Machine-learning estimates, not calculations

We ran surrogate HSE06 on Ge on Mg's site next to Ti on Mg's site in MgO (Fm-3m) (remark: shallow levels aren't counted) and found that its transition level below conduction band (0/-1) is 0.72 eV. We ran estimated HSE06 on C on O's site next to interstitial Co in alpha-Al2O3 (R-3c) (remark: shallow levels aren't counted) and found that its transition level below conduction band (+1/0) is 4.17 eV.